Rough figures, taken from calculations and perturbed at random

At the approximate HSE06 hybrid DFT level, the H interstitial neighboring a Zn substitutional on Ga in CuAu-I ordered InGaAs2 in P-4m2 (modeled as an ordered alloy) shows an Eb for (Zn_{Ga}-H_{i})[0] from Zn_{Ga}[1-] + H_{i}[1+] (isolated defects minus complex) of 0.8 eV.

According to approximate HSE06 hybrid DFT, an O interstitial neighboring a Ge substitutional on Si in alpha-quartz silicon dioxide in P3221 has an Eb for neutral pair from neutral constituents (isolated defects minus complex) of 0.85 eV.

According to approximate HSE06 hybrid DFT, a Ge substitutional on Al neighboring a C substitutional on Al in sapphire (aluminium oxide) has an Eb for (C_{Al}-Ge_{Al})[0] from C_{Al}[1-] + Ge_{Al}[1+] (isolated defects minus complex) of 0.85 eV.

At the approximate HSE06 hybrid DFT level, a S substitutional on N neighboring an In substitutional on Ga in gallium(III) nitride shows an Eb for Fermi level in the middle of the gap (isolated defects minus complex) of 0.06 eV.

At the approximate HSE06 hybrid DFT level, the Fe interstitial neighboring a substitutional B atom in silicon shows an Eb for Fermi level at the conduction band minimum (isolated defects minus complex) of 0.49 eV.

According to approximate HSE06 hybrid DFT, a Ti substitutional on Si neighboring an As substitutional on Si in 4H-silicon carbide has an Eb for neutral pair from neutral constituents (isolated defects minus complex) of 0.48 eV.

According to approximate HSE06 hybrid DFT, a Zr substitutional on Al neighboring an O substitutional on N in aluminum nitride has an Eb for neutral pair from neutral constituents (isolated defects minus complex) of 1.64 eV.

At the approximate HSE06 hybrid DFT level, Mg on Ti's site next to Nb on Ti's site in anatase TiO2 in I41/amd (remark: the host may rearrange around Mg_Ti–Nb_Ti(+2); the host may rearrange around Mg_Ti(+1)) shows an Eb for (Mg_{Ti}-Nb_{Ti})[2+] from Mg_{Ti}[1+] + Nb_{Ti}[1+] (isolated defects minus complex) of 0.23 eV.

At the approximate HSE06 hybrid DFT level, an Y substitutional on La neighboring a Hf substitutional on La in hexagonal lanthanum(III) oxide in P-3m1 (remark: a level of Hf_La(0) may be missing) shows an Eb for neutral pair from neutral constituents (isolated defects minus complex) of 0.37 eV.

At the approximate HSE06 hybrid DFT level, a Hf vacancy defect neighboring a W substitutional on Hf in baddeleyite-type hafnium dioxide (remark: W_Hf–v_Hf(+2) can rearrange into a lower defect; the host may rearrange around W_Hf–v_Hf(+2); a lower state of W_Hf–v_Hf(+2) may be missing; W_Hf–v_Hf can rearrange into a lower defect; v_Hf(+1) can rearrange into a lower defect; the host may rearrange around v_Hf(+1); a lower state of v_Hf(+1) may be missing) shows an Eb for Fermi level at the host's own trapped hole's level (isolated defects minus complex) of -0.96 eV.

At the approximate HSE06 hybrid DFT level, an In vacancy defect neighboring an O substitutional on P in indium(III) phosphide (remark: O_P–v_In can rearrange into a lower defect; v_In can rearrange into a lower defect) shows an Eb for (O_{P}-Vac_{In})[1-] from O_{P}[1+] + Vac_{In}[2-] (isolated defects minus complex) of 1.94 eV.

According to approximate HSE06 hybrid DFT, a Sn vacancy defect neighboring a Ta substitutional on Sn in rutile stannic oxide in P42/mnm (remark: Ta_Sn–v_Sn(+2) can rearrange into a lower defect; the host may rearrange around Ta_Sn–v_Sn(+2); a lower state of Ta_Sn–v_Sn(+2) may be missing; Ta_Sn–v_Sn can rearrange into a lower defect; v_Sn(0) can rearrange into a lower defect; the host may rearrange around v_Sn(0); v_Sn can rearrange into a lower defect) has an Eb for (Ta_{Sn}-Vac_{Sn})[2+] from Ta_{Sn}[1+] + Vac_{Sn}[0] + h⁺ (isolated defects minus complex) of 3.06 eV.